# Values estimated by a neural network (not first-principles results)

compound & symmetry & theory & formation enthalpy [eV per atom] \\
\hline
Hf$_2$O & P4/mmm & ML-DFT (r2SCAN) & -1.84 \\